Calculated results with some random noise added

wurtzite GaN, Li_Ga-F_i pair / approximate HSE06 (remark: Li_Ga–F_i(+1) can rearrange into a lower defect; Li_Ga–F_i can rearrange into a lower defect; F_i can rearrange into a lower defect) / binding energy with the Fermi level at the valence band's top: 2.63 eV
monoclinic HfO2, C on the O site paired with an extra, interstitial Li atom / approximate HSE06 (remark: the host may rearrange around C_O–Li_i(+7); C_O–Li_i(+7) may not be converged; the host may rearrange around C_O(+6); C_O(+6) may not be converged) / binding energy (positive if they attract) (C_O(+6) + Li_i(+1) → C_O–Li_i(+7)): -0.88 eV